Surrogate-model predictions

According to ML-predicted r²SCAN+rVV10, niobium monoxide-type NbO (110) with an Os (0001) overlayer (remark: this method has passed no lab check, and failed one on pairs that react) has a work of separation of 4.03 J m-2.
At the ML-predicted r²SCAN+rVV10 level, O-terminated delafossite-type PtCoO₂ (011̄1) with a Zr (0001) overlayer (remark: this method has passed no lab check, and failed one on pairs that react) shows a work of separation of 4.93 J m-2.
According to ML-predicted r²SCAN+rVV10, Cu (111) on Si₂N₂O (010) (remark: this method failed a lab check: work of separation) has a work of separation of 1.72 J m-2.
At the ML-predicted r²SCAN+rVV10 level, Ag (111) on LiTl (110) shows a work of separation of 1.5 J m-2.
At the ML-predicted r²SCAN+rVV10 level, Zr₂InN (101̄0) on hexagonal La (0001) shows a work of separation of 1.76 J m-2.
According to ML-predicted r²SCAN+rVV10, MoSi₂ (001) on AlN (101̄0) (remark: this method failed a lab check: work of separation) has a work of separation of 2.69 J m-2.
At the ML-predicted r²SCAN+rVV10 level, Pnma PdSi(011) on I4/mmm SrGa4(103) shows a work of separation of 1.9 J m-2.
According to ML-predicted r²SCAN+rVV10, PtSe₂ (0001) on IrSi (101) has a work of separation of 0.77 J m-2.